According to ML-DFT-r2SCAN, Ni₃Hg₂Sn(010) (Fmm2, no. 42) has a surface energy of 0.7 J/m2.
At the ML-DFT-r2SCAN level, the (110) surface of LaAl (Pm-3m) shows a surface energy of 0.9 J/m2.
According to ML-r²SCAN+rVV10, Li₃P₁₁(313̄) (Cm, no. 8) has a surface energy of 0.5 J/m2.
At the ML-r²SCAN+rVV10 level, ScGaS₃(112̄0) (R3m, no. 160) shows a surface energy of 0.9 J/m2.
According to ML-DFT-r2SCAN, the (211) surface of Sr2GaSbO6 (Fm-3m) has a surface energy of 1.5 J/m2.
At the ML-r²SCAN+rVV10 level, SnNbS₄(001) (Pm, no. 6) shows a surface energy of 0.2 J/m2.
According to ML-DFT-r2SCAN, TaNbSi(100) (Pnma, no. 62) has a surface energy of 2.9 J/m2.
According to ML-r²SCAN+U, ZnCo₆Cu₂O₁₂(401̄) (Cm, no. 8) has a surface energy of 1.6 J/m2.
At the ML-r²SCAN+rVV10 level, Sr₅P₃(101̄) (C2/m, no. 12) shows a surface energy of 0.7 J/m2.
According to ML-r²SCAN+rVV10, rhenium tetrafluoride(102) (I4/mmm, no. 139) has a surface energy of 0.4 J/m2.
At the ML-DFT-r2SCAN level, YPt₂Cu₃(031) (Imm2, no. 44) shows a surface energy of 1.7 J/m2.
At the ML-DFT-r2SCAN level, the (0001) surface of Zr4C3As (P63/mmc) shows a surface energy of 1.8 J/m2.
According to ML-DFT-r2SCAN, Y₃Cu₂Au(0001) (P3̄m1, no. 164) has a surface energy of 1.2 J/m2.
According to ML-r²SCAN+rVV10, the (010) surface of Ag2CaSiO4 (Pc) has a surface energy of 0.8 J/m2.
At the ML-DFT-r2SCAN level, Si₅Pt₄(001) (I4/mmm, no. 139) shows a surface energy of 1.0 J/m2.
According to ML-DFT-r2SCAN, copper germanium selenide(001) (Pnnm, no. 58) has a surface energy of 0.2 J/m2.
At the ML-DFT-r2SCAN level, Pa₄TeC₄(201) (Cm, no. 8) shows a surface energy of 1.1 J/m2.
According to ML-DFT-r2SCAN, ZnAl₂SiN₄(100) (Pmn2₁, no. 31) has a surface energy of 2.4 J/m2.
According to ML-r²SCAN+rVV10, Na₁₂Mg₂W₃O₁₇(111̄) (P1̄, no. 2) has a surface energy of 0.9 J/m2.
At the ML-DFT-r2SCAN level, Sc₅MgB₄N₄(0001) (R3̄m, no. 166) shows a surface energy of 1.5 J/m2.
At the ML-DFT-r2SCAN level, Ta₅Ge₃B(001) (I4/mcm, no. 140) shows a surface energy of 1.9 J/m2.
According to ML-DFT-r2SCAN, Ba₄MgZn₃Ga₃(121) (Immm, no. 71) has a surface energy of 0.5 J/m2.
According to ML-DFT-r2SCAN, Ga₄SiAs₂Se(213) (I4̄2m, no. 121) has a surface energy of 0.8 J/m2.
At the ML-DFT-r2SCAN level, Ba₄AgTa₃O₁₂(111) (Im3̄m, no. 229) shows a surface energy of 1.0 J/m2.
At the ML-DFT-r2SCAN level, the (0001) surface of La8LiP5S3 (P63/mmc) shows a surface energy of 0.7 J/m2.
At the ML-r²SCAN+U+rVV10 level, calcium metavanadate(010) (Pbcn, no. 60) shows a surface energy of 0.8 J/m2.
According to ML-DFT-r2SCAN, the (211) surface of Ru2InSi (Fm-3m) has a surface energy of 1.7 J/m2.
At the ML-DFT-r2SCAN level, the (001) surface of VRh (P4/mmm) shows a surface energy of 2.8 J/m2.
At the ML-DFT-r2SCAN level, LaMn₂Ga₁₀Pt₄(001) (I4/mmm, no. 139) shows a surface energy of 1.2 J/m2.
At the ML-DFT-r2SCAN level, RbNiThS₃(010) (Cmcm, no. 63) shows a surface energy of 0.3 J/m2.
According to ML-DFT-r2SCAN, AcRuO₃(100) (C2/m, no. 12) has a surface energy of 1.1 J/m2.
According to ML-DFT-r2SCAN, Fe₆CoCu(101) (P4/mmm, no. 123) has a surface energy of 2.5 J/m2.